Estimates from a network trained on simulations for materials that may not exist (not calculations).

Within ML-r²SCAN, ordered Cs0.25K1.75Rb3TlF6 (space group P-1) is found to have a m_e* of 1.3 m0.
BiSnSiPS6 (space group R3) was studied in ML-r²SCAN, where its m_e* equals 0.8 m0.
SrFeClO6 (space group P312) was studied in ML-r²SCAN, where its m_e* equals 6 m0.
Tl2MgBr4 (space group Pbam) was studied in ML-r²SCAN+rVV10, where its m_e* equals 0.6 m0.
Within ML-r²SCAN+rVV10, C11H18EuI2N4O3 (space group P-1) is found to have a m_e* of 10 m0.
CaSeO4 (space group Pmn2_1) was studied in ML-r²SCAN+U, where its m_e* equals 0.6 m0.
Within ML-r²SCAN+U, FeSiAgSeO3 (space group P2_1) is found to have a m_e* of 22 m0.
Within ML-r²SCAN+rVV10, Sb30H32N2La8 (space group P-1) is found to have a m_e* of 0.5 m0.
Within ML-r²SCAN, Mg4Be8Zn3S15 (space group R-3c) is found to have a m_e* of 0.6 m0.
Rb5Be3Cu3Ge2Te6Se5 (space group P-1) was studied in ML-r²SCAN+rVV10, where its m_e* equals 0.7 m0.
AlH22C30Cl9O3 (space group P-1) was studied in ML-r²SCAN+rVV10, where its m_e* equals 6 m0.
SiO(SeO3) (space group P21) was studied in ML-r²SCAN+rVV10, where its m_e* equals 2.3 m0.
KAg2VCl8 (space group P-1) was studied in ML-r²SCAN+rVV10, where its m_e* equals 2.5 m0.
Within ML-r²SCAN+rVV10, CsRbCuN (space group P2_1/m) is found to have a m_e* of 0.4 m0.
C16H14Cu2I2Te2 (space group P-1) was studied in ML-r²SCAN+rVV10, where its m_e* equals 3 m0.
MnIn2Cl4 (space group Cmmm) was studied in ML-r²SCAN+U, where its m_e* equals 0.6 m0.
Sr3MgV2O9 (space group C2) was studied in ML-r²SCAN+U, where its m_e* equals 3 m0.
Mg6N3Cl2F (space group P-3m1) was studied in ML-r²SCAN, where its m_e* equals 0.3 m0.
Ba3ZrNb2V2O15 (space group P-1) was studied in ML-r²SCAN, where its m_e* equals 3 m0.
Within ML-r²SCAN+U+rVV10, CsTlCr4Cl12 (space group P42cm) is found to have a m_e* of 9 m0.
Sr(O2)Br (space group C2/m) was studied in ML-r²SCAN, where its m_e* equals 5 m0.
SrCa2MgS4 (space group P2_1) was studied in ML-r²SCAN+rVV10, where its m_e* equals 0.5 m0.
Within ML-r²SCAN+rVV10, Sr3Po2Br2 (space group P-6m2) is found to have a m_e* of 0.3 m0.
CsLiHfSe3 (space group Cmcm) was studied in ML-r²SCAN+rVV10, where its m_e* equals 0.5 m0.